Surrogate-model predictions

Within ML-estimated r2SCAN+rVV10, Im-3m Ta(110) on Cmcm DyCl3(001) (remark: this method failed a lab check: work of separation) is found to have a work per unit area to separate the interface into two free surfaces of 1.18 J/m².
Within ML-estimated r2SCAN+rVV10, the bismuth(0001)/tin selenide (100) (Pnma) interface (remark: this method failed a lab check: work of separation) is found to have a work per unit area to separate the interface into two free surfaces of 0.38 J/m².
the yttrium dihydride (111)/chromium aluminum carbide (0001) interface was studied in ML-estimated r2SCAN+rVV10, where its work per unit area to separate the interface into two free surfaces equals 2.61 J/m².
Within ML-estimated r2SCAN+rVV10, the bismuth oxyfluoride (001)/strontium metavanadate (001) interface is found to have a work per unit area to separate the interface into two free surfaces of 0.55 J/m².